# Machine-learning estimates for materials that may not exist

Calculations on Ge/Si1−xGex (x = 0.46875) grown on GaAs(001) with ML-HSE06 with spin–orbit coupling (remark: this method failed a lab check) yield a barrier height for electrons going from Ge to Si0.53125Ge0.46875 of -0.3 eV. With ML-r2SCAN+rVV10 with HSE06 band edges, we obtain for an Au_S center in tungsten sulfoselenide (P-3m1) (remark: further charges may be stable) a trap level E_t − E_v (0/-1) of 0.6 eV. With ML-r2SCAN with HSE06 band edges, we obtain for a Nb_Hf center in cubic hafnium tungstate (remark: further charges may be stable) a trap level E_t − E_v (+1/0) of 3.7 eV. With ML-r2SCAN and r2SCAN+rVV10, we obtain for Fe2H8B2F6LiNO (Cmcm) an electronic dielectric constant of 2.4. Calculations on non-crystalline C-P-N (28 at.% P and 19 at.% N, balance C, mass density 3.254 g cm⁻³) with ML-r²SCAN (remark: a learned potential made the glass) yield a static relative permittivity of 12. Calculations on Sc6UN8 (Fm-3m) with ML-HSE (remark: without LO-TO splitting) yield a top zone-centre optical mode of 708 cm^-1. Calculations on a film of BAs (110) on tetragonal HfO2 (101) with ML-r2SCAN+rVV10 with HSE06 band edges yield a barrier height for holes going from BAs to HfO2 of 4.1 eV. With ML-r²SCAN, we obtain for AlCuFrF6 (Imma) a hole effective mass m_h* of 16 m_0.